Estimates for ideal, clean interfaces

1. Cu6Sn5(110) (C2/c) with a neodymium monoselenide (100) (Fm-3m) overlayer: ML-predicted r²SCAN+rVV10 work of separation per unit area 1.43 J/m^2
2. silicon diselenide (010) (Ibam) with a scandium arsenide (100) (Fm-3m) overlayer: ML-predicted r²SCAN+rVV10 (remark: this method failed a lab check: work of separation) work of separation per unit area 0.32 J/m^2